Surrogate-model predictions

HfZrO4 (Pc), As on Hf's site next to C on O's site, an ordered alloy
functional: ML-estimated HSE06
binding energy of the complex (energy cost of separating the pair) for neutral pair from neutral constituents: 2.85 eV

h-boron nitride (No. 194), Se(N)–Vac(N) pair
functional: ML-predicted HSE06
binding energy of the complex (energy cost of separating the pair) for Se(N)× + Vac(N)′ ⇌ (Se(N)-Vac(N))′: 2.04 eV

monoclinic HfO2 (P21/c), F on O's site next to Nb on Hf's site
functional: ML-HSE06
binding energy of the complex (energy cost of separating the pair) for F(O)• + Nb(Hf)× ⇌ (F(O)-Nb(Hf))•: 0.04 eV

beta-gallium oxide, Zr(Ga)–Ni(i) pair
functional: ML-predicted HSE06
binding energy of the complex (energy cost of separating the pair) for Zr(Ga)• + Ni(i)•• ⇌ (Zr(Ga)-Ni(i))•••: -0.91 eV

hexagonal lanthanum oxide (No. 164), Se(O)–Zr(La) pair
functional: ML-estimated HSE06
binding energy of the complex (energy cost of separating the pair) for Se(O)•• + Zr(La)• ⇌ (Se(O)-Zr(La))•••: 0.55 eV

wurtzite zinc oxide (No. 186), As(O)–Be(Zn) pair
functional: ML-estimated HSE06
binding energy of the complex (energy cost of separating the pair) for As(O)••• + Be(Zn)• + h⁺ ⇌ (As(O)-Be(Zn))•••••: 1.68 eV

α-gallium nitride, Br(N)–Sc(Ga) pair
functional: ML-HSE06
binding energy of the complex (energy cost of separating the pair) for Br(N)× + Sc(Ga)× ⇌ (Br(N)-Sc(Ga))×: 0.25 eV

2H-tungsten diselenide (No. 194), Cd(W)–Vac(W) pair
functional: ML-HSE06
binding energy of the complex (energy cost of separating the pair) for neutral pair from neutral constituents: 1.7 eV

cubic indium oxide, Hf(In)–Y(In) pair
functional: surrogate HSE06
binding energy of the complex (energy cost of separating the pair) for Hf(In)• + Y(In)× ⇌ (Hf(In)-Y(In))•: 0.07 eV

diamond cubic silicon (No. 227), Ti(Si)–C(i) pair
functional: ML-HSE06
binding energy of the complex (energy cost of separating the pair) for Fermi energy at the valence band edge: 0.7 eV

wurtzite aluminum nitride, O(N)–Se(N) pair
functional: ML-predicted HSE06
binding energy of the complex (energy cost of separating the pair) for neutral pair from neutral constituents: 1.63 eV

monoclinic zirconia, Be(Zr)–Ta(Zr) pair
functional: ML-predicted HSE06
binding energy of the complex (energy cost of separating the pair) for Be(Zr)× + Ta(Zr)• ⇌ (Be(Zr)-Ta(Zr))•: 0.25 eV

rock-salt magnesium oxide, Re(Mg)–Zn(Mg) pair
functional: surrogate HSE06
binding energy of the complex (energy cost of separating the pair) for Re(Mg)× + Zn(Mg)× ⇌ (Re(Mg)-Zn(Mg))×: 0.26 eV

beta-silicon nitride (No. 176), B(Si)–Ga(Si) pair
functional: surrogate HSE06
binding energy of the complex (energy cost of separating the pair) for B(Si)× + Ga(Si)× ⇌ (B(Si)-Ga(Si))×: 0.66 eV

4H-silicon carbide, S(C)–Mn(i) pair
functional: ML-HSE06
binding energy of the complex (energy cost of separating the pair) for S(C)× + Mn(i)× ⇌ (S(C)-Mn(i))×: 0.86 eV

diamond-cubic Ge (Fd-3m), Ni on Ge's site next to interstitial H
functional: ML-estimated HSE06
binding energy of the complex (energy cost of separating the pair) for Ni(Ge)′′ + H(i)• ⇌ (Ni(Ge)-H(i))′: 1.35 eV

zinc-blende ZnSe (F-43m), B on Zn's site next to interstitial Cu
functional: estimated HSE06
binding energy of the complex (energy cost of separating the pair) for B(Zn)• + Cu(i)′ ⇌ (B(Zn)-Cu(i))×: 1.25 eV

α-alumina, substitutional F on the O site adjacent to the vanadium interstitial
functional: surrogate HSE06
binding energy of the complex (energy cost of separating the pair) for neutral pair from neutral constituents: 2.12 eV